Predictions of a model fitted to DFT for known or invented materials (not simulated directly)

AlN(10$\bar{1}$0) contacted by ScSb | ML-r2SCAN with HSE06 band edges (remark: this method failed a lab check) | φ$_{Bn}$: 2.37 eV
ZnS(110) contacted by YRh$_{5}$ | ML-r2SCAN with HSE06 band edges (remark: this method failed a lab check) | φ$_{Bn}$: 1.23 eV
ZnO(0001) contacted by Nb$_{3}$Pt | ML-r2SCAN with HSE06 band edges (remark: this method failed a lab check) | φ$_{Bn}$: -0.68 eV
ZnO(0001) contacted by V$_{3}$Si | ML-r2SCAN with HSE06 band edges (remark: this method failed a lab check) | φ$_{Bn}$: -0.65 eV
3C-SiC(110) contacted by MoP | ML-r2SCAN with HSE06 band edges (remark: this method failed a lab check) | φ$_{Bn}$: 0.49 eV
LaPt2 on c-BN(110) | ML-r2SCAN with HSE06 band edges (remark: this method failed a lab check) | φ$_{Bn}$: 2.18 eV
OsB2 on InAlAs2(110) | ML-r2SCAN with HSE06 band edges (remark: this method failed a lab check) | φ$_{Bn}$: 0.34 eV
SiGe(100) contacted by YNi$_{3}$ | ML-r2SCAN with HSE06 band edges (remark: this method failed a lab check) | φ$_{Bn}$: 0.42 eV
β-Ga$_{2}$O$_{3}$($\bar{2}$01) contacted by CaGe$_{2}$ | ML-r2SCAN with HSE06 band edges (remark: this method failed a lab check) | φ$_{Bn}$: -0.08 eV
Ga$_{2}$AsSb(110) contacted by HfMo$_{2}$ | ML-r2SCAN with HSE06 band edges (remark: this method failed a lab check) | φ$_{Bn}$: 0.05 eV
Zr5Ge3 on AlN(0001) | ML-r2SCAN with HSE06 band edges (remark: this method failed a lab check) | φ$_{Bn}$: 1.97 eV
O-terminated diamond(111) contacted by Pt$_{5}$Ga$_{3}$ | ML-r2SCAN with HSE06 band edges (remark: this method failed a lab check) | φ$_{Bn}$: 3.90 eV
Ge(100) contacted by W$_{2}$B | ML-r2SCAN with HSE06 band edges (remark: this method failed a lab check) | φ$_{Bn}$: 0.56 eV
Ti2AlN on AlN(000-1) | ML-r2SCAN with HSE06 band edges (remark: this method failed a lab check) | φ$_{Bn}$: 0.37 eV
CdSe(0001) contacted by ErBi | ML-r2SCAN with HSE06 band edges (remark: this method failed a lab check; 4f levels left out) | φ$_{Bn}$: -0.44 eV
Ge(111) contacted by ScZn | ML-r2SCAN with HSE06 band edges (remark: this method failed a lab check) | φ$_{Bn}$: 0.34 eV